Compound, Space group, Theory, Interband imaginary permittivity ε″ at 0.75 eV
Pd3 Pt2 Si1, P-3m1, ML-r²SCAN, 64